ML-r²SCAN gives Au5Al2 (space group C2/c) an estimated energy band gap of 0.00 eV. ML-r²SCAN gives orthorhombic TiCrSb (space group Pnma, #62) an estimated energy band gap of 0.00 eV.